Estimated by a model fitted to DFT

hexagonal Nb2GaC(0001) grown on tetragonal ZrO2(101) by estimated r2SCAN+rVV10 (remark: this method failed a lab check: work of separation) -> interface separation energy 2.17 J/m^2
monoclinic MgWO4(110) grown on orthorhombic BaMgF4(010) by estimated r2SCAN+rVV10 -> interface separation energy 0.7 J/m^2
hexagonal Nb2GaC(0001) grown on cubic SrPd2(111) by estimated r2SCAN+rVV10 -> interface separation energy 2.59 J/m^2
Fd-3m LaPt2(111) on Fd-3m LuIr2(111) by estimated r2SCAN+rVV10 -> interface separation energy 4.34 J/m^2
cubic LaSb(100) grown on cubic AgSbF6(110) by estimated r2SCAN+rVV10 (remark: this method failed a lab check: work of separation) -> interface separation energy 0.77 J/m^2
monoclinic Ag2SiS3(001) grown on tetragonal CoF2(110) by estimated r2SCAN+rVV10 -> interface separation energy 0.46 J/m^2
cubic Cu(111) grown on tetragonal HfGeO4(103) by estimated r2SCAN+rVV10 (remark: this method failed a lab check: work of separation) -> interface separation energy 1.43 J/m^2
cubic ScSe(100) grown on hexagonal Ti2AlC(0001) by estimated r2SCAN+rVV10 -> interface separation energy 2.55 J/m^2
orthorhombic ZrSi2(010) grown on cubic Cs2SnCl6(100) by estimated r2SCAN+rVV10 (remark: this method failed a lab check: work of separation) -> interface separation energy 0.43 J/m^2
rutile-structured OsO2(101)–NiAl(110) interface by estimated r2SCAN+rVV10 (remark: this method has passed no lab check, and failed one on pairs that react) -> work of interfacial separation per unit area 2.79 J/m^2
orthorhombic Ni3B(001) grown on hexagonal Hf2S(10-12) by estimated r2SCAN+rVV10 -> interface separation energy 4.14 J/m^2
orthorhombic Ru4Si3(010) grown on orthorhombic Ca3VN3(010) by estimated r2SCAN+rVV10 (remark: this method failed a lab check: work of separation) -> interface separation energy 1.34 J/m^2
TaN(10-11) (P-62m) grown on tetragonal SrMoO4(001) by estimated r2SCAN+rVV10 (remark: this method failed a lab check: work of separation) -> interface separation energy 1.56 J/m^2
rhombohedral KDyS2(10-14) grown on cubic Ge(110) by estimated r2SCAN+rVV10 -> interface separation energy 0.62 J/m^2
hexagonal VP(10-10) grown on orthorhombic Ag3Sn(001) by estimated r2SCAN+rVV10 -> interface separation energy 1.5 J/m^2
cubic PtP2(110) grown on tetragonal AlGaAs2(100) [zincblende (110)] by estimated r2SCAN+rVV10 -> interface separation energy 1.94 J/m^2
tetragonal Ba2PbO4(112) grown on hexagonal LaSeF(0001) by estimated r2SCAN+rVV10 -> interface separation energy 1.67 J/m^2
P3121 BeF2(10-11) on F-43m CdTe(110) by estimated r2SCAN+rVV10 -> interface separation energy 0.46 J/m^2
Fd-3m ZrMo2(111) on P6/mmm FeSn(0001) by estimated r2SCAN+rVV10 -> interface separation energy 4.63 J/m^2
berlinite-structured GaPO4(01−12)–Au(111) interface by estimated r2SCAN+rVV10 (remark: this method failed a lab check: a work of adhesion's change between two substrates) -> work of interfacial separation per unit area 0.36 J/m^2
cubic ZnSe(111)B grown on orthorhombic BaH2(001) by estimated r2SCAN+rVV10 -> interface separation energy 1.46 J/m^2
tetragonal La2BiO2(103) grown on cubic DyH2(111) by estimated r2SCAN+rVV10 -> interface separation energy 1.12 J/m^2
cubic Pb(111) grown on tetragonal RuO2(101) by estimated r2SCAN+rVV10 -> interface separation energy 1.17 J/m^2
cubic TmTl(111) grown on cubic Cr3Si(100) by estimated r2SCAN+rVV10 -> interface separation energy 2.83 J/m^2